Estimates, from a fitted model

# ML-estimated lattice thermal conductivity [W m⁻¹ K⁻¹]; ML-estimated Debye temperature [K]; ML-estimated thermal conductivity [W/(m K)]; ML-estimated atomic volume [Å³]
intermetallic TaNiSn: 4.68, 299, 10.8, 17.3
bismuth sodium telluride BiNa3Te3: 0.477, 153, 0.52, 32
EuMnGeSe4: 1.07, 203, 1.10, 26
indium iron antimonide In0.93Fe0.07Sb: 3.09, 199, 3.36, 31
niobium tantalum cobalt antimonide Nb0.162Ta0.648CoSb: 2.88, 330, 3.44, 17.7
lanthanum nickel antimonide LaNi2Sb2: 2.58, 267, 15.8, 19.9
Rh4GaAl3: 10.5, 458, 72, 13.4
Be3Cd3Sb2As2: 2.34, 249, 2.95, 20
silver antimonide Ag0.96Sb0.04: 1.34, 218, 139, 17.4
indium gallium sulfide In0.15Ga0.85S: 5.9, 243, 3.21, 22
EuZnNiBi6Ru: 0.89, 149, 2.49, 25
zirconium iron iridium antimonide ZrFe0.81Ir0.19Sb: 4.60, 320, 4.51, 18.7
Mg3Sb1.5Bi0.49Te0.0094S0.0006 (P-3m1, No. 164): 0.79, 207, 1.25, 27
copper indium aluminum telluride CuIn0.34Al0.66Te2 (I-42d, No. 122): 4.06, 215, 2.67, 28
MgPdP: 2.53, 291, 13.6, 15.8
TlSiAsS4: 0.94, 186, 0.82, 25
RuSi0.06Sb2Te0.94: 1.56, 230, 2.32, 24
SiCd: 2.34, 266, 24.3, 20
barium indium antimonide Ba5In2Sb6: 0.72, 177, 0.84, 37
intermetallic LuInSn (F-43m, No. 216): 2.67, 205, 20.2, 25
ReTeSe: 10.1, 244, 6.6, 23
Ge0.206Sn0.824Se: 0.71, 190, 0.83, 26
Sr2MgSb2: 1.35, 226, 1.15, 33
NdN0.36C0.36Bi2.14: 1.20, 138, 5.4, 27
erbium nickel phosphide ErNiP: 6.4, 347, 13.3, 16.4
lutetium indium gallium sulfide LuIn2.97Ga0.03S6: 1.78, 259, 1.31, 22
molybdenum aluminum antimonide Mo5Al2Sb6: 4.85, 306, 4.49, 21
CeAgPt3: 2.93, 232, 16.6, 18.4
rhodium iridium telluride Rh0.99Ir0.01Te2: 5.5, 252, 12.9, 22
Tb1.83Ga0.17S3: 1.62, 293, 1.36, 22
rubidium lanthanum tin selenide RbLaSnSe4: 0.72, 158, 0.74, 32
europium iron ruthenium antimonide Eu0.98Fe3.9Ru0.1Sb12.08: 1.59, 281, 1.66, 23